Surrogate-model predictions

Task: estimate the ML-estimated HSE06 result for a tin atom occupying a germanium site paired with an extra, interstitial fluorine atom in germanium.
Answer: binding energy when E_F lies at the conduction band's bottom -0.01 eV

Q: What does estimated HSE06 give for an In_Si substitution beside Ag substituting for Si in silicon (remark: shallow levels aren't counted)?
A: The +1/0 thermodynamic level (from VBM) is 0.17 eV.

Q: What does ML-HSE06 give for a nearest-neighbor pair of a gallium atom occupying a carbon site and boron substituting for silicon in 4H-SiC (remark: shallow levels aren't counted)?
A: The +2/+1 level, VBM-referenced is 0.06 eV.

Task: estimate the ML-predicted HSE06 result for a Be_Al substitution paired with Si at a N site in wurtzite AlN.
Answer: equilibrium binding energy at the valence band's top 4.08 eV

Q: What does ML-HSE06 give for S on the O site paired with a Cr interstitial in rutile GeO2?
A: The binding energy for S_O(+2) + Cr_i(+3) → S_O–Cr_i(+5) is -0.98 eV.

Task: estimate the ML-HSE06 result for the Ta_In substitutional defect next to one Sr atom in place of a host Ga atom in crystalline InGaZnO4, with Ga and Zn ordered in rows (remark: shallow levels aren't counted).
Answer: +2/+1 level relative to the VBM 0.23 eV

Task: estimate the ML-estimated HSE06 result for the Na_W-V_Se pair in 2H-WSe2 (P63/mmc).
Answer: energy lowering upon pairing, Na_W(0) + v_Se(0) → Na_W–v_Se(0) 1.66 eV

Task: estimate the ML-estimated HSE06 result for a complex of one Bi atom in place of a host C atom and a single C vacancy at nearest-neighbour separation in diamond.
Answer: binding energy (positive if they attract) (between neutral defects) 11.49 eV

Q: What does ML-HSE06 give for a complex of B in place of one Ga atom and a Zn atom occupying a Ga site in monoclinic Ga2O3?
A: The binding energy evaluated at the host's own trapped hole's level is 0.23 eV.

Q: What does ML-HSE06 give for aluminum on the zirconium site next to silicon substituting for zirconium in monoclinic ZrO2 (P21/c)?
A: The binding energy (positive if they attract) (between neutral defects) is 0.79 eV.

Q: What does surrogate HSE06 give for the Sr_Hf substitutional defect and Na at an interstitial site on neighbouring sites in monoclinic HfO2?
A: The binding energy (positive if they attract) (Fermi level at the conduction band's bottom) is 0.31 eV.

Task: estimate the ML-predicted HSE06 result for the nearest-neighbour pair of substitutional Li on the Si site and the Cr interstitial in α-quartz SiO2.
Answer: pair binding energy at total charge 0 4.7 eV